{"formula": "half-Heusler RuSbTa", "case": "Te_Sb, under the most favorable growth conditions for the defect", "xc": "ML-r2SCAN with HSE06 band edges", "remark": "further charges may be stable", "formation energy with Fermi level in mid gap [eV]": 0.15}
{"formula": "LuCrO4", "sg": "P2/c", "case": "at 300 K", "xc": "ML-r2SCAN+U", "isotopically pure lattice thermal conductivity [W/(m K)]": 4.8}
{"formula": "amorphous Hf42La40Ba12Al6 oxide", "xc": "ML-r2SCAN+rVV10", "remark": "a learned potential made the glass", "formation energy [eV/atom]": -3.66}
{"formula": "SrV(PO4)2", "sg": "P-1", "xc": "ML-DFT-HSE06", "predicted band gap [eV]": 2.88}